Typical ML-estimated low-frequency dielectric constant of Ca2NdNbPbO7: 57

Exercise 4. Use the fact that the ML-estimated static dielectric constant of Sn₂O is 52.